According to ML-r2SCAN+U+rVV10, monoclinic VCaRbBr₆ [C2, #5] has a mean electron effective mass of 18 electron masses.

According to ML-r2SCAN+U, monoclinic PtCoLi₄O₆ [C2, #5] has a mean electron effective mass of 8 electron masses.

According to ML-r2SCAN+rVV10, hexagonal PbLa₄LiCsS₈ [P-6m2, #187] has a mean electron effective mass of 0.9 electron masses.

According to ML-r2SCAN+rVV10, Fr2KYI6 [Fm-3m] has a mean electron effective mass of 1.4 electron masses.

At the ML-r2SCAN+rVV10 level, CsSnP [P63mc] shows a mean electron effective mass of 0.3 electron masses.

At the ML-r2SCAN+rVV10 level, K2Se2O5 [Cm] shows a mean electron effective mass of 1.7 electron masses.

According to ML-r2SCAN+rVV10, rhombohedral PrKSe₂ [R-3m, #166] has a mean electron effective mass of 0.5 electron masses.

At the ML-r2SCAN meta-GGA level, monoclinic C₁₂H₁₁N₃O₄ [P2₁, #4] shows a mean electron effective mass of 10 electron masses.

According to ML-r2SCAN meta-GGA, orthorhombic MgBaTeS [Pca2₁, #29] has a mean electron effective mass of 0.5 electron masses.

According to ML-r2SCAN meta-GGA, orthorhombic BaAsF₁₀In [Pnma, #62] has a mean electron effective mass of 0.8 electron masses.

According to ML-r2SCAN+rVV10, triclinic C₁₅H₁₅Cl₂N₃O₄ [P-1, #2] has a mean electron effective mass of 9 electron masses.

According to ML-r2SCAN meta-GGA, Sr5TaN5 [Pbcm] has a mean electron effective mass of 0.4 electron masses.

According to ML-r2SCAN meta-GGA, orthorhombic AlScMgS₄ [Imma, #74] has a mean electron effective mass of 0.4 electron masses.

According to ML-r2SCAN+rVV10, rhombohedral LaO₃Li₃ [R-3, #148] has a mean electron effective mass of 1.5 electron masses.

According to ML-r2SCAN+U, orthorhombic Nb₂O₆As [P2₁2₁2₁, #19] has a mean electron effective mass of 3 electron masses.

At the ML-r2SCAN meta-GGA level, triclinic Ir₂SnSr₄O₉ [P1, #1] shows a mean electron effective mass of 1.1 electron masses.